Estimates, from a fitted model

Columns: ML-estimated enthalpy of formation [eV/at.]; ML-estimated Young's modulus [GPa]; ML-estimated melting point [K]
CdO2Rb -1.24 67 1187
Sb1.2Ru2.8N4.6O0.48 0.08 260 1356
Br6Cs2Re -1.27 17 908
Ge5Y2 (space group P4/mbm, no. 127) -0.60 120 1296
Cl4GaNa -1.65 15 504
YSi3 -0.43 130 1356
Ge0.404Sn0.606Se -0.39 42 892
Ca5CrO8 -2.95 130 1874
BrHMg (space group P4/nmm, no. 129) -1.07 38 861
Al7Se10 -1.19 54 1443
FNSrZn (space group R3m, no. 160) -1.81 120 1484
ScCuSe2 -1.27 80 1495
Cs3NdO3 -2.18 31 1119
YbTl2 -0.38 47 1025
DyKO2 -3.08 140 2223
AuGe -0.01 78 680